According to ML-DFT-r2SCAN, SiSr₂Zn₂ in C2/m has an rms Fermi velocity ⟨v_F²⟩^(1/2) of 3.52 ×10⁵ m/s.
At the ML-DFT-r2SCAN level, BaHfNiS₃ in P2₁/m shows an rms Fermi velocity ⟨v_F²⟩^(1/2) of 2.05 ×10⁵ m/s.
According to ML-DFT-r2SCAN, AlGeZn₂ in P6₃mc has an rms Fermi velocity ⟨v_F²⟩^(1/2) of 11.4 ×10⁵ m/s.
At the ML-DFT-r2SCAN level, Nb₉S₃Te₂ in P2₁/m shows an rms Fermi velocity ⟨v_F²⟩^(1/2) of 2.57 ×10⁵ m/s.
At the ML-DFT-r2SCAN level, Ca₂GaIr₂ in Immm shows an rms Fermi velocity ⟨v_F²⟩^(1/2) of 5.69 ×10⁵ m/s.
According to ML-DFT-r2SCAN, MgSrYb₂ in Pnma has an rms Fermi velocity ⟨v_F²⟩^(1/2) of 2.22 ×10⁵ m/s.
According to ML-DFT-r2SCAN, TcTi₂Zn₃ in Cmmm has an rms Fermi velocity ⟨v_F²⟩^(1/2) of 3.90 ×10⁵ m/s.
According to ML-DFT-r2SCAN, Ag₂Al₇La₂Y in R3̄m has an rms Fermi velocity ⟨v_F²⟩^(1/2) of 5.07 ×10⁵ m/s.
According to ML-DFT-r2SCAN, Al₄BaMgW₄ in P1̄ has an rms Fermi velocity ⟨v_F²⟩^(1/2) of 3.03 ×10⁵ m/s.
According to ML-DFT-r2SCAN, CaCu₄Mg₅Sr₂Zn₁₂ in P6̄m2 has an rms Fermi velocity ⟨v_F²⟩^(1/2) of 6.53 ×10⁵ m/s.
According to ML-DFT-r2SCAN, Y3NiRh in P21/m has an rms Fermi velocity ⟨v_F²⟩^(1/2) of 2.67 ×10⁵ m/s.
At the ML-DFT-r2SCAN level, C₂P₂TiV₃ in P3m1 shows an rms Fermi velocity ⟨v_F²⟩^(1/2) of 3.70 ×10⁵ m/s.